Calculated results with some random noise added

formula  space group  case  functional  remark  result
α-Al2O3  R-3c  Y-on-Al substitution as a nearest neighbour of a vacancy on the Al sublattice  approximate HSE06  Y_Al–v_Al can rearrange into a lower defect  ε(0/-1) − E_V 1.45 eV
wurtzite GaN  -  Mn replacing a Ga atom next to S at a N site  approximate HSE06  -  binding energy with the Fermi level at mid-gap 0.88 eV
monoclinic HfO2  -  first-neighbour pair formed by a single N interstitial and substitutional S on the O site  approximate HSE06  S_O–N_i(-3) may not be converged; S_O–N_i can rearrange into a lower defect; N_i(-3) can rearrange into a lower defect; the host may rearrange around N_i(-3); N_i can rearrange into a lower defect; a level of S_O–N_i may be missing  binding energy associated with S_O(0) + N_i(-3) → S_O–N_i(-3) 0.24 eV
4H-SiC  -  P_C-S_C pair  approximate HSE06  -  binding energy associated with P_C(+1) + S_C(+1) → P_C–S_C(+2) -0.55 eV
monoclinic ZrO2  -  S on O moving with a neighbouring V_O, q = 0  approximate r2SCAN  In HSE06, in the smaller cell, the end of a hop relaxed to below the form that HSE06's barrier counts from, so that barrier may be too low by about 0.1 eV  long-range migration barrier (along [0 1 0]) 2.71 eV
zinc-blende GaAs  -  Zn_i, q = +2  approximate HSE06  -  migration barrier (in all three dimensions) 0.58 eV